Estimated by a model fitted to DFT

Within ML-DFT-HSE06, the Na–Si complex (Na_Hf–Si_Hf) in HfO2 (space group Pca2_1) is found to have a pair binding energy (positive if bound) for E_F = E_v + E_g/2 of 0.86 eV.

Within surrogate DFT-HSE06, As on Si's site next to interstitial Cu in 4H-SiC (space group P63mc) is found to have a pair binding energy (positive if bound) for (As_Si–Cu_i)^+ from As_Si^+ + Cu_i^0 of 0.18 eV.

Within ML-predicted DFT-HSE06, the Na–K complex (Na_Zr–K_i) in monoclinic ZrO2 is found to have a pair binding energy (positive if bound) for (Na_Zr–K_i)^0 from Na_Zr^- + K_i^+ of 0.87 eV.